Ba2Sn3O8 [C2/m], (100) surface, from the bulk band edges
functional: ML-r²SCAN
ionisation energy: 3.09 eV

Pd2GeS3 [P-3m1]
functional: ML-r²SCAN
estimated bandgap energy: 0.00 eV

amorphous Hf79Si15Cu6 oxynitride with 41% N
functional: ML-r2SCAN with HSE06's shift
remark: a learned potential made the glass; this method failed a lab check
estimated optical band gap (Tauc): 3.50 eV

Ag<sub>3</sub>ScSn [P2<sub>1</sub>/m], (20-1) facet
functional: ML-r²SCAN
workfunction: 4.23 eV